| compound | symmetry | case | functional | antisite pair formation energy (nearby sites) [eV] |
|---|---|---|---|---|
| CMo3Pd2 | P4132 | single Mo ↔ Pd site swap, charge: 0 | ML-r2SCAN | 1.63 |